Task: estimate the ML-r²SCAN with HSE06 band edges result for the HfAl3–ZnO(000-1) interface (remark: this method failed a lab check).
Answer: Schottky barrier Φ_n -0.10 eV

Q: What does ML-r²SCAN with HSE06 band edges give for the Pt2Si–SiGe(110) interface (remark: this method failed a lab check)?
A: The Schottky barrier Φ_n is 0.82 eV.

Q: What does ML-r²SCAN with HSE06 band edges give for the NiBi2–GaSb(110) interface (remark: this method failed a lab check)?
A: The Schottky barrier Φ_n is 0.44 eV.

Q: What does ML-r²SCAN with HSE06 band edges give for CuS2 on Si(001) (remark: this method failed a lab check)?
A: The Schottky barrier Φ_n is 0.19 eV.

Q: What does ML-r²SCAN with HSE06 band edges give for the Rh2Si–SiGe(110) interface (remark: this method failed a lab check)?
A: The Schottky barrier Φ_n is 0.72 eV.

Task: estimate the ML-r²SCAN with HSE06 band edges result for the Tl–GaN(000-1) interface (remark: this method failed a lab check).
Answer: Schottky barrier Φ_n 2.28 eV

Task: estimate the ML-r²SCAN with HSE06 band edges result for the LaRh2–AlGaN2(000-1) interface (remark: this method failed a lab check).
Answer: Schottky barrier Φ_n 2.19 eV

Q: What does ML-r²SCAN with HSE06 band edges give for the V2H–SiGe(110) interface (remark: this method failed a lab check)?
A: The Schottky barrier Φ_n is 0.62 eV.

Task: estimate the ML-r²SCAN with HSE06 band edges result for the Ta2Ni–AlN(0001) interface (remark: this method failed a lab check).
Answer: Schottky barrier Φ_n 2.74 eV

Task: estimate the ML-r²SCAN with HSE06 band edges result for BePd on diamond(111) (remark: this method failed a lab check).
Answer: Schottky barrier Φ_n 4.38 eV

Task: estimate the ML-r²SCAN with HSE06 band edges result for Sc5Si3 on Si(001), with segregated Be (remark: this method failed a lab check).
Answer: Schottky barrier Φ_n 0.21 eV

Task: estimate the ML-r²SCAN with HSE06 band edges result for Rh2Si on H-terminated diamond(111) (remark: this method failed a lab check).
Answer: Schottky barrier Φ_n 4.76 eV

Task: estimate the ML-r²SCAN with HSE06 band edges result for the ZrGe2–AlGaSb2(110) interface (remark: this method failed a lab check).
Answer: Schottky barrier Φ_n 0.40 eV

Q: What does ML-r²SCAN with HSE06 band edges give for the YRh5–4H-SiC(000-1) interface (remark: this method failed a lab check)?
A: The Schottky barrier Φ_n is 1.08 eV.

Q: What does ML-r²SCAN with HSE06 band edges give for the LaS–SiGe(110) interface (remark: this method failed a lab check)?
A: The Schottky barrier Φ_n is 0.90 eV.

Q: What does ML-r²SCAN with HSE06 band edges give for the SrVO3–AlAs(110) interface (remark: this method failed a lab check)?
A: The Schottky barrier Φ_n is 1.56 eV.

Task: estimate the ML-r²SCAN with HSE06 band edges result for the Ni3Sn4–ZnS(110) interface (remark: this method failed a lab check).
Answer: Schottky barrier Φ_n 1.58 eV

Task: estimate the ML-r²SCAN with HSE06 band edges result for the MgY–Si(111) interface (remark: this method failed a lab check).
Answer: Schottky barrier Φ_n 0.26 eV

Task: estimate the ML-r²SCAN with HSE06 band edges result for the TiAl3–GaN(10-10) interface (remark: this method failed a lab check).
Answer: Schottky barrier Φ_n 0.61 eV

Task: estimate the ML-r²SCAN with HSE06 band edges result for the NbRh–AlAs(001) interface (remark: this method failed a lab check).
Answer: Schottky barrier Φ_n 0.84 eV

Task: estimate the ML-r²SCAN with HSE06 band edges result for the VRh–InAlP2(001) interface (remark: this method failed a lab check).
Answer: Schottky barrier Φ_n 1.04 eV

Q: What does ML-r²SCAN with HSE06 band edges give for Nb5In3 on InAs(001) (remark: this method failed a lab check)?
A: The Schottky barrier Φ_n is -0.38 eV.

Task: estimate the ML-r²SCAN with HSE06 band edges result for ZrZn2 on diamond(111) (remark: this method failed a lab check).
Answer: Schottky barrier Φ_n 4.02 eV

Task: estimate the ML-r²SCAN with HSE06 band edges result for ScRu on InP(001) (remark: this method failed a lab check).
Answer: Schottky barrier Φ_n 0.15 eV

Task: estimate the ML-r²SCAN with HSE06 band edges result for the MgCu2–α-Ga2O3(11-20) interface (remark: this method failed a lab check).
Answer: Schottky barrier Φ_n 0.65 eV

Q: What does ML-r²SCAN with HSE06 band edges give for the Pd5In3–AlGaN2(10-10) interface (remark: this method failed a lab check)?
A: The Schottky barrier Φ_n is 2.28 eV.

Task: estimate the ML-r²SCAN with HSE06 band edges result for TiB2 on GaP(110) (remark: this method failed a lab check).
Answer: Schottky barrier Φ_n 1.07 eV

Q: What does ML-r²SCAN with HSE06 band edges give for the SrSi–AlGaN2(000-1) interface (remark: this method failed a lab check)?
A: The Schottky barrier Φ_n is 2.26 eV.

Task: estimate the ML-r²SCAN with HSE06 band edges result for the ZrNi3–GaN(0001) interface (remark: this method failed a lab check).
Answer: Schottky barrier Φ_n 1.19 eV

Task: estimate the ML-r²SCAN with HSE06 band edges result for Zr5Si3 on GaN(000-1) (remark: this method failed a lab check).
Answer: Schottky barrier Φ_n 0.75 eV

Q: What does ML-r²SCAN with HSE06 band edges give for Ni3Si on Ga2AsP(001) (remark: this method failed a lab check)?
A: The Schottky barrier Φ_n is 1.10 eV.

Q: What does ML-r²SCAN with HSE06 band edges give for the Mg5Ga2–Si(100) interface (remark: this method failed a lab check)?
A: The Schottky barrier Φ_n is 0.34 eV.